Rough figures, taken from calculations and perturbed at random.

As for diffusion of interstitial Cu in tungsten diselenide (P6_3/mmc, bulk 2H, charge state +1), the energy barrier for migration within the (0 0 1) plane with approximate r2SCAN comes out at about 0.97 eV.
For the impurity energy in bulk Si0.5Ge0.5 relative to bulk silicon for Li as an interstitial at the interface of Si0.5Ge0.5 on Si(001) (1.69×10¹⁴ per cm²) (remark: the alloy is an ordered stand-in), the approximate r2SCAN value is -0.1 eV.
What does approximate r2SCAN give for the energy at the substitutional site in the third Si atomic layer relative to the main interface site of a substitutional B impurity (Ge or Si site) at the Si0.75Ge0.25-on-Si(110) interface (1.19 × 10¹⁴ atoms per square centimeter) (remark: the alloy is an ordered stand-in)? 0.09 eV.
Within approximate r2SCAN, the charge-state transition level (-/2-) referenced to the VBM for N on Se's site next to P on Se's site in 2H-WSe2 (P63/mmc) (remark: N_Se–P_Se(-2) has its parts in two layers) comes to about 0.39 eV.
With the approximate r2SCAN functional, the charge-state transition level (0/-) referenced to the VBM for a Mg dopant on a Si site in alpha-quartz silicon dioxide (P3_221) (remark: the host may rearrange around Mg_Si(0)) works out to 1.41 eV.
The free energy of solute segregation to grain boundaries that approximate r2SCAN assigns to the Mo(Sb) alloy at 400 K is about -1.0 eV.
Density functional theory with approximate HSE06 puts the energy to transfer the dopant from the Si0.5Ge0.5 interior to the interface for Sb substituting for Ge or Si at the interface between Si0.5Ge0.5 and the Ge(001) substrate (1.55 × 10¹⁴ atoms per square centimeter) (remark: the alloy is an ordered stand-in) at about 0.13 eV.
Evaluating the migration energy along [0 0 1] for diffusion of the N_O-V_O complex in stannic oxide (P4_2/mnm, rutile, charge state +1) with approximate HSE06 gives 2.1 eV.
The entry for a bilayer with platinum disulfide on top of tungsten diselenide records the approximate r²SCAN+rVV10 with HSE06 band edges electron barrier from WSe2 into PtS2 as -0.94 eV.
Approximate HSE06 energy of an interstitial in bulk Si relative to the main interface site for Na as an interstitial at the interface of GaP on Si(001) (1.69×10¹⁴ per cm²): about 0.0 eV.
System: a Σ3(111) copper grain boundary with oxygen segregated to interstitial site 2; functional: approximate LDA (VASP, on a learned potential's structure, grain ang: 16, mesh ang: 48, relaxed ang: 10); ΔE_seg per defect: about -0.11 eV.
System: ZrNBr on BiI3 (remark: this method failed a lab check: barrier for holes); functional: approximate r²SCAN+rVV10 with HSE06 band edges; hole barrier from BiI3 into ZrNBr: about 0.62 eV.
If you need the electron barrier from GaAs0.0625Sb0.9375 into InAs for GaAs0.0625Sb0.9375/InAs on InAs(110), approximate HSE06 + spin-orbit coupling gives about -0.80 eV.
